Predictions of a model fitted to DFT for known or invented materials (not simulated directly):

Calculations on monolayer PtSe2 on RhTe2 with ML-r2SCAN+rVV10 with HSE06 band edges (remark: this method failed a lab check) yield an electron Schottky barrier of 0.8 eV.
Calculations on 1L BiOBr in contact with ZrSiSe with ML-r2SCAN+rVV10 with HSE06 band edges (remark: this method failed a lab check) yield an electron Schottky barrier of 0.1 eV.
With ML-r2SCAN+rVV10 with HSE06 band edges, we obtain for 1L SnO in contact with RhTe2 (remark: this method failed a lab check) an electron Schottky barrier of 2.2 eV.
With ML-r2SCAN+rVV10 with HSE06 band edges, we obtain for 1L TiS3 in contact with Co(10-10) (remark: this method failed a lab check) an electron Schottky barrier of 0.1 eV.